Estimates, from a fitted model

# ML-estimated electrical resistivity [μΩ·cm]
Ge12Co1.6Ru2.4Y3, 134
GdAl3NiGe, 60
DyGe2Ru3, 106
B₂CCo₂Yb (I4/mmm, No. 139), 53
HoAs₂, 141
K₄Tb₃Mg₁₀Ag₃Sn₉, 83
InTi, 29.9
SrPt₂P₂, 46.6
In3Pt, 57
PrAl0.4Si1.6, 59
CeAsS, 303
Rb(OsS₃)₂, 232
Ba₂B, 180
Re₀.₅W₀.₅O₃, 40.3
YbSi₁₂, 65
Sc12CuNiGe10, 66
BiRu2Si2, 53
EuPt₂Sb₂, 64
Ni₂TlAu₃, 24.9
Li₃Co₇Si₃Ge₂, 17.7
YAgBi, 63
Cu3Pb (Cmcm), 13.2
Re₂AlB₂, 91
Ni0.95Pd0.05, 5.1
LuCo₆Sn₆, 85
CuNi₂Se₂, 73
K₂₄Si₁₃₆, 81
SrAsBi, 138
As₃Au₂, 126
Zr₀.₉₈Ti₀.₀₂H₁.₉₆, 41.5
EuBPd₄ (P6/mmm, No. 191), 45.1
SeNi₂Al₉, 53